Q: What does ML-DFT (r2SCAN) give for Sr₇Mg₂Ga₈H₁₂Pd₁₀ (space group P4̄m2)?
A: The root-mean-square Fermi velocity is 5.78 ×10⁵ m/s.

Task: estimate the ML-DFT (r2SCAN) result for La₅Sm₅Bi₂Pd₄ (space group Pc).
Answer: root-mean-square Fermi velocity 1.73 ×10⁵ m/s

Q: What does ML-r2SCAN+rVV10 give for ZrAsTe (space group P4/nmm)?
A: The root-mean-square Fermi velocity is 7.69 ×10⁵ m/s.

Task: estimate the ML-DFT (r2SCAN) result for Ag₄Sb₂As₃Se₁₂ (space group P2/m).
Answer: root-mean-square Fermi velocity 3.33 ×10⁵ m/s

Task: estimate the ML-DFT (r2SCAN) result for RbRhPb₄ (space group I4/mcm).
Answer: root-mean-square Fermi velocity 4.38 ×10⁵ m/s

Q: What does ML-DFT (r2SCAN) give for ZrV2 (space group P63/mmc)?
A: The root-mean-square Fermi velocity is 1.70 ×10⁵ m/s.

Q: What does ML-DFT (r2SCAN) give for Ti₃Co₄Ir (space group R3̄m)?
A: The root-mean-square Fermi velocity is 2.82 ×10⁵ m/s.

Q: What does ML-DFT (r2SCAN) give for PaSe₆P₄ (space group P6̄m2)?
A: The root-mean-square Fermi velocity is 1.81 ×10⁵ m/s.

Q: What does ML-DFT (r2SCAN) give for Co₂LaSbGe (space group Pmma)?
A: The root-mean-square Fermi velocity is 3.10 ×10⁵ m/s.

Task: estimate the ML-r2SCAN+rVV10 result for Na₄Y₄Bi₇Se₂S₂ (space group Ima2).
Answer: root-mean-square Fermi velocity 8.7 ×10⁵ m/s

Q: What does ML-DFT (r2SCAN) give for Ca5La15Mo3Au (space group P63mc)?
A: The root-mean-square Fermi velocity is 1.57 ×10⁵ m/s.

Q: What does ML-DFT (r2SCAN) give for BaGe (space group Pnma)?
A: The root-mean-square Fermi velocity is 3.48 ×10⁵ m/s.

Q: What does ML-DFT (r2SCAN) give for MgVPdRh (space group P2/m)?
A: The root-mean-square Fermi velocity is 3.11 ×10⁵ m/s.

Q: What does ML-DFT (r2SCAN) give for Ca₈Pd₂In (space group Cm)?
A: The root-mean-square Fermi velocity is 3.20 ×10⁵ m/s.

Task: estimate the ML-DFT (r2SCAN) result for BiPt3In2 (space group P6/mmm).
Answer: root-mean-square Fermi velocity 8.5 ×10⁵ m/s

Q: What does ML-DFT (r2SCAN) give for Pd₇Pt₂In₃ (space group Fmmm)?
A: The root-mean-square Fermi velocity is 5.60 ×10⁵ m/s.